Surrogate-model predictions for known or invented materials (not calculations)

[ML-r²SCAN] Sc4RhIr3 (space group I4/mmm): resistivity–mean free path product (ρλ) = 26 ×10⁻¹⁶ Ω m²
[ML-r²SCAN] CuNi4GeP2 (space group P4/mmm): resistivity–mean free path product (ρλ) = 10 ×10⁻¹⁶ Ω m²
[ML-r²SCAN] V12ZnGe3 (space group Pmmm): resistivity–mean free path product (ρλ) = 18 ×10⁻¹⁶ Ω m²
[ML-r²SCAN+rVV10] LaGe4BiPt (space group I222): resistivity–mean free path product (ρλ) = 37 ×10⁻¹⁶ Ω m²
[ML-r²SCAN] Ga13Sb3Ir3 (space group Amm2): resistivity–mean free path product (ρλ) = 34 ×10⁻¹⁶ Ω m²
[ML-r²SCAN] K3Sr3Zn (space group Imm2): resistivity–mean free path product (ρλ) = 40 ×10⁻¹⁶ Ω m²
[ML-r²SCAN] Cr4CuNiSe6S2 (space group F-43m): resistivity–mean free path product (ρλ) = 42 ×10⁻¹⁶ Ω m²
[ML-r²SCAN] PdPt3Ag2 (space group P-3m1): resistivity–mean free path product (ρλ) = 8 ×10⁻¹⁶ Ω m²